Estimated by a model fitted to DFT

ML-r²SCAN+rVV10 predicts that C40 TaGe<sub>2</sub>(0001)/orthorhombic Pd<sub>2</sub>B(101) has a work of separation (WoS) of 2.76 J m⁻².
ML-r²SCAN+rVV10 predicts that hexagonal VB<sub>2</sub>(10-11)/hexagonal MnTe(10-12) (remark: this method failed a lab check: work of separation) has a work of separation (WoS) of 1.16 J m⁻².